Estimates for ideal, clean interfaces

estimated r2SCAN+rVV10 gives Cu(111) on an YGe3(010) substrate a work of separation of 2.58 J/m².
estimated r2SCAN+rVV10 predicts that DyH2(111) on a Zr2Ni(110) substrate has a work of separation of 2.2 J/m².
estimated r2SCAN+rVV10 gives F-43m InAs(110) on P4/nmm PrOBr(001) a work of separation of 0.27 J/m².
estimated r2SCAN+rVV10 predicts that cubic La(110) on a Ti2GaC(0001) substrate has a work of separation of 2.63 J/m².
estimated r2SCAN+rVV10 gives Nb2C(100) on a Pd4Se(100) substrate a work of separation of 4.29 J/m².
estimated r2SCAN+rVV10 predicts that Mo3Te4(01-12) on a K2SnCl6(110) substrate (remark: this method failed a lab check: work of separation) has a work of separation of 0.43 J/m².
estimated r2SCAN+rVV10 gives MgAu(110) on a RuSi(100) substrate (remark: this method failed a lab check: work of separation) a work of separation of 2.52 J/m².
estimated r2SCAN+rVV10 predicts that MgCu2(100) on a Rb2TeCl6(100) substrate (remark: this method failed a lab check: work of separation) has a work of separation of 0.36 J/m².
estimated r2SCAN+rVV10 predicts that Cr3C(010) on a MgAg(111) substrate has a work of separation of 3.17 J/m².
estimated r2SCAN+rVV10 gives CuAu3(100) on an YMg(110) substrate a work of separation of 3.09 J/m².
estimated r2SCAN+rVV10 predicts that trigonal Pr2O3(0001) on a MgGeP2(110) substrate has a work of separation of 1.19 J/m².
estimated r2SCAN+rVV10 gives Pb(111) on a BaMg2Sb2(10-11) substrate (remark: this method failed a lab check: work of separation) a work of separation of 0.62 J/m².